Surrogate-model predictions for possibly hypothetical materials (not first-principles results)

crystal	space group	system	functional	γ_surf [J m-2]
RbTaO3	P63/mmc	(11-20) surface	ML-DFT (r2SCAN)	0.72